Approximate values from a learned model:

Crystal	Symmetry	System	Method	Energy to exchange two nearby atoms [eV]
BiNiO3	Pnma	Bi/Ni site exchange, charge: 0	ML-r2SCAN+U	2.02
YZr2	Cmcm	Y and Zr on each other's sites, charge: 0	ML-DFT-r2SCAN	0.47
Pd2As3	Pbcn	As/Pd site exchange, charge: 0	ML-DFT-r2SCAN	2.04
pyrochlore Gd2Hf2O7	-	Gd/Hf site exchange, charge: 0	ML-DFT-r2SCAN	1.70
YTe	P-3m1	Y/Te site exchange, charge: 0	ML-r2SCAN+rVV10	6.38
ordered Ga0.25Al0.75N	P-43m	Al/Ga site exchange, charge: 0	ML-DFT-r2SCAN	-0.01
CuIn	Pnma	Cu and In on each other's sites, charge: 0	ML-DFT-r2SCAN	1.17
C17H10N2O4	P-1	H/C site exchange, charge: 0	ML-DFT-r2SCAN	0.89